Source of all values: a machine-learned model estimating the named method's output, not calculations or measurements. Some random noise has been added.

The estimated HSE number for the stepwise interstitial binding energy of the defect in diamond cubic Si (Fd-3m, #227) made by adding the W_i defect to a vacant site bordered by one Sb in substitutional positions (remark: all defects neutral) is 3.2 eV.
Applied to one B atom in an interstitial position held at a vacancy whose nearest neighbours include four S in diamond-cubic Ge, estimated HSE gives the incremental binding energy (separate cluster and interstitial minus the combined complex, all neutral) as about 3.9 eV.
The estimated HSE result for the association energy (neutral defects, energy cost of separating the pair) of Li on Ge's site next to interstitial C in zinc-blende SiGe (F-43m, an ordered alloy) is 3.8 eV.
Method: estimated HSE; property: attachment energy (one extra neutral interstitial joining a neutral cluster, positive if bound); structure: diamond cubic Si containing one Cr atom in an interstitial position attached to a vacancy decorated with three P on adjacent substitutional sites; value: 2.8 eV.
Based on estimated HSE, the pairing energy (energy cost of separating the pair) for neutral defects for the Pt-Co pair (Pt<sub>i</sub>–Co<sub>Si</sub>) in diamond cubic silicon is estimated at 2.0 eV.
If you need the segregation energy per atom (most stable interface position minus a position inside the semiconductor) for Ga occupying one Ge site at the interface between Sn and Ge(001) (remark: an idealized interface), estimated r²SCAN gives -0.2 eV.
We report the estimated HSE pair binding energy (neutral defects, positive = bound) for a vacancy of W next to Hf on W's site in 2H-WS2 (P63/mmc) as about 0.4 eV.
The estimated r2SCAN+rVV10 data give the relaxed work of adhesion for the NiAl(110)/MgF2(110) interface with 1.3e15 C atoms per square centimetre (remark: this method failed a lab check: a work of adhesion's change between two substrates) as 0.87 J/m².
